These calculated values have been blurred a little, so none is exact

When the Hf_Al-V_Al complex in θ-Al2O3 is calculated with approximate HSE06 (remark: at or just beyond a band edge in HSE06), the transition level above valence band (-2/-3) is 6.65 eV.